Properties of Gd$_{2}$Ba$_{2}$Ge$_{4}$O$_{13}$
ML-estimated volume per atom: 15.53 Å³ per atom

Using Ag$_{0.87}$Na$_{2.13}$YCl$_{6}$? Its ML-estimated elastic constant C44 is 17.9 GPa.

For Pd$_{3}$Ir, the room-temperature ML-estimated temperature of fusion is 1759 kelvin.

We study TbLaO3, whose ML-estimated band-gap energy is 5.2 eV.

"GaVSe$_{2}$O$_{8}$","ML-estimated E_g","2.17 electronvolts"

Working with MgO$_{3}$Sn? Remember its ML-estimated energy gap is 4.48 eV.

Ni0.8Fe0.2O sample notes — ML-estimated bandgap should be 3.9 electron-volts.

ML-estimated E_g of In$_{2}$Eu$_{2}$O$_{5}$ at 300 K: 2.23 electronvolts